compound, symmetry, system, method, result
ScIn₂AlO₆, R3, T = 300 K, ML-r2SCAN, isotopically pure lattice thermal conductivity 11 W/(m K)
YTi₂Si₆B₃O₂₂, C2/c, T = 300 K, ML-r2SCAN, isotopically pure lattice thermal conductivity 6 W/(m K)
LaScNpO₆, P3̄1c, -, ML-r2SCAN, mean lattice thermal conductivity with one isotope of each element at 300 K by the Boltzmann equation in r2SCAN 5 W/(m K)
SmHS, P63/mmc, at 300 K, ML-r2SCAN, isotopically pure lattice thermal conductivity 17 W/(m K)
B₂Te₃, P6₃mc, temperature: 300, ML-r²SCAN+rVV10, mean lattice thermal conductivity with one isotope of each element at 300 K by the Boltzmann equation in r2SCAN 21 W/(m K)
Cu₂ZrTeSeS, P222₁, -, ML-r²SCAN+rVV10, mean lattice thermal conductivity with one isotope of each element at 300 K by the Boltzmann equation in r2SCAN 1.9 W/(m K)
Al₁₅Sb₉TeSe₈S₃, Pmm2, T = 300 K, ML-r2SCAN, isotopically pure lattice thermal conductivity 7 W/(m K)
BaBi₆O₄(PO₄)₄, P1̄, T = 300 K, ML-r2SCAN, isotopically pure lattice thermal conductivity 1.1 W/(m K)
BiCu₃Se₃, R3̄, temperature: 300, ML-r2SCAN, mean lattice thermal conductivity with one isotope of each element at 300 K by the Boltzmann equation in r2SCAN 0.7 W/(m K)
Na₄Hg₂Si₃O₁₀, C2/c, T = 300 K, ML-r2SCAN, isotopically pure lattice thermal conductivity 1.5 W/(m K)
Rb2MgAuAs, Cmcm, temperature: 300, ML-r2SCAN, mean lattice thermal conductivity with one isotope of each element at 300 K by the Boltzmann equation in r2SCAN 0.7 W/(m K)
Ba₃PdBi₂, Pnma, temperature: 300, ML-r²SCAN+rVV10, mean lattice thermal conductivity with one isotope of each element at 300 K by the Boltzmann equation in r2SCAN 0.7 W/(m K)
CuScTeS, R3m, at 300 K, ML-r²SCAN+rVV10, isotopically pure lattice thermal conductivity 4 W/(m K)
Sr7Mg3Ti7Ga14N30, P3121, at 300 K, ML-r2SCAN, isotopically pure lattice thermal conductivity 6 W/(m K)
AgCdBe₂AlTe₅, P1, temperature: 300, ML-r²SCAN+rVV10, mean lattice thermal conductivity with one isotope of each element at 300 K by the Boltzmann equation in r2SCAN 4 W/(m K)
CaFe₂Ge₄O₁₂, C2, T = 300 K, ML-r²SCAN+U, isotopically pure lattice thermal conductivity 4 W/(m K)
Te₂₄Pd₁₂I₅Br₁₅, Cmc2₁, temperature: 300, ML-r2SCAN, mean lattice thermal conductivity with one isotope of each element at 300 K by the Boltzmann equation in r2SCAN 0.5 W/(m K)
As₂Te₂Se, R3̄m, -, ML-r2SCAN, mean lattice thermal conductivity with one isotope of each element at 300 K by the Boltzmann equation in r2SCAN 1.3 W/(m K)
IrIn₆Ga₂O₈, P2/m, T = 300 K, ML-r2SCAN, isotopically pure lattice thermal conductivity 10 W/(m K)
Zn₆Cd₅Hg₄S₁₅, P3m1, -, ML-r2SCAN, mean lattice thermal conductivity with one isotope of each element at 300 K by the Boltzmann equation in r2SCAN 1.7 W/(m K)
CsUO₃Cl, P2₁/m, T = 300 K, ML-r2SCAN, isotopically pure lattice thermal conductivity 0.9 W/(m K)
C₁₈H₁₄N₄S₃, C2/c, T = 300 K, ML-r2SCAN, isotopically pure lattice thermal conductivity 1.4 W/(m K)
BiSb₇Te₈Rh₈, P2₁3, T = 300 K, ML-r²SCAN+rVV10, isotopically pure lattice thermal conductivity 9 W/(m K)
Fe₃Ni₇Bi₂O₁₅, P1, T = 300 K, ML-r²SCAN+U, isotopically pure lattice thermal conductivity 5 W/(m K)
Ba₃MgSi₂O₈, P3̄m1, temperature: 300, ML-r2SCAN, mean lattice thermal conductivity with one isotope of each element at 300 K by the Boltzmann equation in r2SCAN 2.2 W/(m K)
CaBi₂O₄, Cm, -, ML-r2SCAN, mean lattice thermal conductivity with one isotope of each element at 300 K by the Boltzmann equation in r2SCAN 2.4 W/(m K)
UCd3Fe4Mo4O24, P1, at 300 K, ML-r²SCAN+U, isotopically pure lattice thermal conductivity 1.2 W/(m K)
Al₂SnO₅, C2/c, T = 300 K, ML-r2SCAN, isotopically pure lattice thermal conductivity 12 W/(m K)
CaSO₄, Cmcm, T = 300 K, ML-r2SCAN, isotopically pure lattice thermal conductivity 6 W/(m K)
Li₂TiS₃, C2/m, -, ML-r²SCAN+rVV10, mean lattice thermal conductivity with one isotope of each element at 300 K by the Boltzmann equation in r2SCAN 2.4 W/(m K)
RaMnTeO6, P1, at 300 K, ML-r²SCAN+U, isotopically pure lattice thermal conductivity 6 W/(m K)
HgBeTe₂, Cm, T = 300 K, ML-r²SCAN+rVV10, isotopically pure lattice thermal conductivity 1.6 W/(m K)